# Neural-network predictions

When a (101) slab of Zn₆SnSe₄S₄ (space group No. 111) is calculated with ML-r2SCAN+rVV10, the surface energy is 0.66 J/m². We ran ML-r2SCAN on a (211) slab of perovskite LiEuH₃ and found that its surface energy is 0.76 J/m². We ran ML-r2SCAN on a (110) slab of GdThInCu₂ (space group No. 65) and found that its surface energy is 1.27 J/m². When a (112̄0) slab of gadolinium orthoferrite (space group No. 161) is calculated with ML-r2SCAN, the surface energy is 1.32 J/m².